Estimated by a model fitted to DFT

Task: estimate the ML-estimated HSE06 result for a complex of Ta substituting for Hf and W substituting for Hf in polar orthorhombic HfO2.
Answer: complex binding energy with E_F at mid-gap 0.05 eV

Task: estimate the ML-predicted HSE06 result for a Mn interstitial beside an As atom occupying a Si site in 4H-SiC.
Answer: pair binding energy for a Fermi level at mid-gap -0.34 eV